Formula & Symmetry & Case & Theory & Remark & Result \\
\hline
Zn2V2Te5 & P6_3/mmc & - & ML-r2SCAN+rVV10 & - & energy of formation -0.41 eV/atom \\
P3_121 Se(10-10)/Ia-3 Tm2O3(110) interface & - & - & ML-r2SCAN+rVV10 with HSE06 band edges & 4f levels left out & valence offset (film less substrate) 1.67 eV \\
Mn4ZnAuC2 & P-6m2 & - & ML-r2SCAN & - & bulk modulus 145 GPa \\
Na9GaCl8F4 & P2_1 & - & ML-HSE06 & - & predicted band gap 5.95 eV \\
Li2BeGeSe4 & I-4 & - & ML-r2SCAN & - & predicted band gap 2.29 eV \\
amorphous W76Co16P8 alloy & - & - & ML-r2SCAN & a learned potential made the glass & formation energy 0.27 eV/atom \\
a-Mo7Si43B11H39 (2.027 g/cc) & - & - & ML-r2SCAN+rVV10 & a learned potential made the glass & formation energy 0.12 eV/atom \\
GaCrS3 & P3c1 & - & ML-r2SCAN+rVV10 & without LO-TO splitting & top optical phonon 406 cm-1 \\
Mn2Zn2CrSb8Se20 & R-3m & - & ML-HSE06 & - & predicted band gap 0.00 eV \\
GaP0.125As0.875–In0.4375Ga0.5625As0.5P0.5 heterointerface on Si(110) & - & - & ML-HSE06+SOC & this method failed a lab check & electron barrier from the first layer into the second -0.21 eV \\
Ta3Au/a-HfO2 interface & - & - & ML-r2SCAN & a learned potential made the glass & unrelaxed work of separation 2.59 J/m² \\
TiNi2H21C21N6O24 & C2 & - & ML-r2SCAN+rVV10 & - & mean electron mass 10.9 m_e \\
Fm-3m Rh(100)/I4/mmm In(110) interface & - & - & ML-r2SCAN+rVV10 & this method failed a lab check & work of separation 3.66 J/m² \\
RbAgMg2Pd(PO4)2(SO4) & C2/c & (010) slab & ML-r2SCAN+rVV10 & - & surface energy 0.79 J/m2 \\
Cu3Rh5 & Cmmm & - & ML-r2SCAN & - & energy of formation 0.06 eV/atom \\
ordered Ba2Sn0.875Ge0.125O4 & C2/m & - & ML-r2SCAN & - & mean electron mass 0.43 m_e \\
CeTlS2 & P3m1 & Cl_S, at the defect's most favorable μ limit & ML-r2SCAN+rVV10 with HSE06 band edges & further charges may be stable & formation energy with Fermi level in mid gap 0.82 eV \\
CoHfTe4 bilayer & - & - & ML-r2SCAN+rVV10 & this method failed a lab check & work of separation 0.383 J/m² \\
a-Sb33Te67 & - & - & an ML model of a learned potential & - & density 6.09 g/cm³ \\
ordered Sn0.25Ge1.75P2Se5 & Pm & - & ML-r2SCAN+rVV10 & - & bulk modulus 25.6 GPa \\
CuSr2AlS4 & I-42m & (101) slab, from the bulk band edges & ML-r2SCAN & - & ionization energy 4.49 eV \\
I-42d AgGaS2(101) on Pnma Ru2Si(010) & - & - & ML-r2SCAN+rVV10 & this method failed a lab check & work of separation 1.80 J/m² \\
Pm-3m KMgF3(110)/P6_3/mmc MoTe2(0001) interface & - & - & ML-r2SCAN+rVV10 & this method failed a lab check & work of separation 0.25 J/m² \\
GeCuScSe3 & P2_1/m & - & ML-r2SCAN & - & predicted band gap 0.86 eV \\
ScZr3N5 & Cm & - & ML-r2SCAN & - & energy of formation -1.86 eV/atom \\
GaSb(100)–LaZn5 interface & - & - & ML-r2SCAN & - & interface energy 0.14 J/m² \\
Au2HfO5 & P2_1/c & - & ML-r2SCANh & without LO-TO splitting & top optical phonon 772 cm-1 \\
Y2Ni3Al5 & C2/m & - & ML-r2SCAN & - & shear modulus 60 GPa \\
C4H6O6Zn & P21/c & - & ML-r2SCAN, quasi-harmonic to first order & - & mean linear thermal expansion at 300 K by r2SCAN 14.9 10⁻⁶/K \\
Fe in W at 600 K & - & - & ML-r2SCAN & - & free energy of segregation to grain boundaries -0.91 eV \\
P2_1/m ZrSe3(001)/Cc Cu2SiSe3(010) interface & - & - & ML-r2SCAN+rVV10 with HSE06 band edges & - & valence offset (film less substrate) -0.25 eV \\
Rb2Ba2ReGe2O10 & Pmc21 & - & ML-r2SCAN & - & electronic permittivity by r2SCAN 3.44 \\